Properties predicted by machine learning:

Within ML-r2SCAN+rVV10, Tl3ScU2S6 (C2/m) is found to have a mean electron mass of 0.99 electron masses.